# Predictions of a model fitted to DFT for possibly hypothetical materials (not first-principles results)

Pbcn W2C(010) on F-43m HoNiSb(110) was studied in ML-r2SCAN+rVV10 with HSE06 band edges (remark: this method failed a lab check; 4f levels left out), where its n-type Schottky barrier equals 0.19 eV.
Within ML-r2SCAN+rVV10 with HSE06 band edges, Pnnm PtO2(010) on Pna21 MgSiN2(010) is found to have a barrier height for holes going from PtO2 to MgSiN2 of 0.74 eV.
Within ML-DD-RSH-CAM, Au_Y in YMgAlSe4 [Imma] (remark: further charges may be stable) is found to have a donor level (+1/0) above Ev of 0.43 eV.
Ba2NpGe2TeSe [R3] was studied in ML-PBEsol with spin–orbit coupling, where its resistivity ρ at 300 K equals 124 micro-ohm cm.
Si_Al in ordered In0.75Al0.25Sb [I-42m] was studied in ML-HSE06 (remark: further charges may be stable), where its donor level (+1/0) above Ev equals 0.85 eV.
Within ML-r2SCAN, Ho2Ni2Cd3 [Cmmm] is found to have a ħω_p of 4.50 eV.
Within ML-r2SCAN, a Hf5Sn3/AlGaN2(000-1) stack is found to have an interfacial energy of 0.17 J/m^2.
Within ML-DD-RSH-CAM, S_B in BS2 [P2_1/c] (remark: further charges may be stable) is found to have a donor level (+1/0) above Ev of 1.30 eV.
Within ML-r2SCAN, KLi6Ti8B24 [P6/mmm] is found to have an incompressibility of 90 GPa.
ordered Rb2Se0.8S0.2 [I4/m] was studied in ML-G0W0 with spin-orbit coupling, where its predicted VBM–CBM gap equals 3.59 eV.
Ta2Ti2Fe3Ir [P4/mmm] was studied in ML-r2SCAN, where its heat of formation equals -0.32 eV atom⁻¹.
a Hf2Ni/Si(111) stack, with As segregated at the interface was studied in ML-r2SCAN with HSE06 band edges (remark: this method failed a lab check), where its n-type Schottky barrier equals 0.38 eV.